These calculated values have been blurred a little, so none is exact

Task: estimate the approximate hybrid DFT (HSE06) result for the C_i–S_C center in cubic diamond (carbon).
Answer: (2+/+) charge transition level above the VBM 0.98 eV

Task: estimate the approximate hybrid DFT (HSE06) result for interstitial O next to interstitial O in β-Ga2O3 in C2/m (remark: O_i–O_i(-4) may not be converged).
Answer: E_bind for O_i′′ + O_i′′ ⇌ (O_i–O_i)′′′′ (positive if bound) -0.7 eV

Task: estimate the approximate hybrid DFT (HSE06) result for the O_i–Ti_Hf center in monoclinic hafnia in P2_1/c, #14.
Answer: (3−/4−) charge transition level above the VBM 5.66 eV

Task: estimate the approximate hybrid DFT (HSE06) result for the Vac_Se–O_Se center in 2H-tungsten diselenide.
Answer: E_bind for O_Se× + Vac_Se′ ⇌ (O_Se–Vac_Se)′ (positive if bound) 0.87 eV